# Output of a DFT surrogate for possibly hypothetical materials

monoclinic sodium copper sulfide NaCuS₂(10-2) (space group P2₁/c, No. 14), from the bulk band edges; ML-HSE; electron affinity: 3.70 eV
tetragonal lanthanum platinum iron germanide La₂Pt₄Fe₃Ge (space group P-4m2, No. 115); ML-r²SCAN; plasmonic quality −ε1/ε2 at 633 nm: 0.13
triclinic titanium tin oxide Ti₂SnO₅ (space group P-1, No. 2); ML-r²SCAN; hole polaron mass: 2.83 m_e
film of Ba₂BiSbO₆(11-20) [R-3] on CuGaSe₂(110) [I-42d]; ML-r2SCAN+rVV10 with HSE06 band edges; conduction offset (film less substrate): 0.08 eV